Estimates, from a fitted model

For each compound: ML-estimated bandgap [electronvolts]; ML-estimated Debye temperature [K]
AgAl0.8Ga0.2Te2 1.97 184
ZnCu2SiO4 (#31) 2.58 381
LiSm(Se2O5)2 4.43 283
Mg0.94Te2Pb0.06 1.29 217
H2Se 4.24 166
Li8GeS6 3.44 423
Nb1.9Ta0.1O5 3.41 442
Lu0.3Y0.7FeO3 (P63cm) 1.85 505
Eu2GeO4 2.32 332
Bi0.89Dy0.11VO4 2.66 316
Ca4Fe6O13 2.05 540
Rb2KBiCl6 3.28 160
YbNdS2.85O0.15 1.92 274
Ge0.9Ga0.1O 2.72 350
Cs0.99Rb0.01SnCl3 2.80 169
Cu0.78In0.41Al0.59Se2 1.70 240
YLuFe2O6 1.83 486
Nd2WSe2O10 3.83 322
KFe3(MoO6)2 1.77 352
Li2Sc2In2SiS9 2.76 316
Rb2MgGe3Se8 2.15 173
K2TiBr0.18Cl5.82 2.31 199
Sr1.75Ba0.25MgP2H4O10 7.38 472
RbSbAg3Br 1.17 132
In2BaGeSe6 2.11 191
InV2YO8 (I41/amd) 3.25 432
NbBr3 0.52 169
Ca0.95Ba0.05HfN2 1.92 534
Ba7Sn5Se9S8 2.09 193
HReO4 4.04 215
Sm1.94Ce0.06S3 2.45 294
Ba0.7Ca0.3AgP 1.03 264